These calculated values have been blurred a little, so none is exact.

The approximate r2SCAN functional places the band offset shift (In0.25Ga0.75As − GaAs) for P incorporated on the As sublattice at the In0.25Ga0.75As-on-GaAs(001) interface (0.78×10¹⁴ per cm²) at 0.0 eV.
The table lists the approximate r2SCAN band offset shift (GaAs − Ge) for O as an interstitial at the interface of GaAs on Ge(110) (1.46×10¹⁴ per cm²) as 0.06 eV.
The short answer is that the approximate r2SCAN change in the band-edge discontinuities (germanium minus Si0.25Ge0.75) for interstitial oxygen at the interface of germanium grown on (001)-oriented Si0.25Ge0.75 (0.79×10¹⁴ per cm²) (remark: the alloy is an ordered stand-in) is about 0.0 eV.
We report the approximate r2SCAN band offset shift (In0.5Ga0.5As − InP) for Sb_As or Sb_P at the In0.5Ga0.5As/InP(001) interface (0.72×10¹⁴ per cm²) as -0.01 eV.
Approximate HSE06 predicts the band offset shift (In0.25Ga0.75N − GaN) for Al_Ga or Al_In at the In0.25Ga0.75N/GaN(0001) interface (2.85×10¹⁴ per cm²) to be 0.03 eV.
Applied to As incorporated on the N sublattice at the Al0.25Ga0.75N-on-GaN(0001) interface (2.85×10¹⁴ per cm²), approximate HSE06 gives the band offset shift (Al0.25Ga0.75N − GaN) as -0.21 eV.
